* copper magnesium tin sulfide [P-42m]: ML-r²SCAN and r²SCAN+rVV10 electronic permittivity 8.1
* SrCaSe2 [Fm-3m]: ML-r²SCAN and HSE06 electronic permittivity 4.83
* K6P4O10·4H2O [P-1]: ML-DFT (r2SCAN) electronic permittivity 2.34
* potassium trifluorozincate [P4/mbm]: ML-r²SCAN and HSE06 electronic permittivity 2.17
* Bi2Ca2Sr [P-3m1]: ML-hybrid DFT (HSE06) electronic permittivity 8.1
* Hg2BiBr2 [C2/m]: ML-hybrid DFT (HSE06) electronic permittivity 7.71
* LaCaO2I [P21/m]: ML-r²SCAN and r²SCAN+rVV10 electronic permittivity 3.88
* Bi3ScSe3S3 [P3m1]: ML-r²SCAN and r²SCAN+rVV10 electronic permittivity 11.2
* Na2Zn4W4SiS16F6 [C2/m]: ML-r²SCANh electronic permittivity 4.24
* YNb3As6O24 [P321]: ML-DFT (r2SCAN) electronic permittivity 3.43
* BiMg2O6P [Pnma]: ML-hybrid DFT (HSE06) electronic permittivity 3.22
* LuLi3Cl6 [C2]: ML-hybrid DFT (HSE06) electronic permittivity 2.84
* Cu2GaAlS4 [P2/m]: ML-DFT (r2SCAN) electronic permittivity 7.84
* Ge3TeS2 [P3m1]: ML-r²SCAN and r²SCAN+rVV10 electronic permittivity 24.1
* TiGe7O16 [Immm]: ML-DFT (r2SCAN) electronic permittivity by r2SCAN 4.37
* CuKCl2F [I4/mcm]: ML-hybrid DFT (HSE06) electronic permittivity 3.02
* YSc3Sn3O12 [R3]: ML-DFT (r2SCAN) electronic permittivity 4.22
* melilite-type V2ZnNa2O7: ML-hybrid DFT (HSE06) electronic permittivity 2.89
* BaY2Lu4Mg2O12 [P-6]: ML-DFT (r2SCAN) electronic permittivity 3.95
* Zr7PdO16 [I-4]: ML-hybrid DFT (HSE06) electronic permittivity 5.20
* Cu2ZnTlAc2P4 [P-1]: ML-DFT (r2SCAN) electronic permittivity 14.2
* Ti3K2S7 [P21/m]: ML-DFT (r2SCAN) electronic permittivity 8.0
* TaBa2SbO6 [R3]: ML-HSE06, on the structure from r²SCAN electronic permittivity 4.43
* Sb2As2Te5S [R3m]: ML-r²SCAN and r²SCAN+rVV10 electronic permittivity 30.3
* Co(HPO3)2·2H2O [P21/c]: ML-r²SCAN+U+rVV10 and HSE06 electronic permittivity 2.46
* C4H18B10N2 [P-3m1]: ML-DFT (r2SCAN) electronic permittivity 2.67
* YBr2F [Fmmm]: ML-hybrid DFT (HSE06) electronic permittivity 3.04
* NbZnO3F [P21/m]: ML-hybrid DFT (HSE06) electronic permittivity 3.62
* AgLiGeS3 [R-3m]: ML-r²SCANh electronic permittivity 7.71
* KP2HS6 [C2/c]: ML-r²SCAN and r²SCAN+rVV10 electronic permittivity 4.18
* Y3AsF6 [Pbcm]: ML-DFT (r2SCAN) electronic permittivity 3.97
* In2Mg2Se5 [P-3m1]: ML-hybrid DFT (HSE06) electronic permittivity 6.12